Estimates, from a fitted model

# ML-estimated thermal conductivity [W/(cm K)]; ML-estimated formation enthalpy [eV/atom]
Ce0.9La2.1InO0.87 (space group Pm-3m) 0.150 -1.44
cubic Cs2F6KSc (space group Fm-3m, no. 225) 0.0115 -3.60
Ag2BaMnO4 0.0143 -1.60
Bi4Ge4O17Sb2 0.0172 -1.63
Al0.29B0.71N 0.388 -1.33
As3RuY 0.0450 -0.79
AgSbSCl2 0.00419 -0.62
La0.85Bi0.15OF 0.0202 -3.79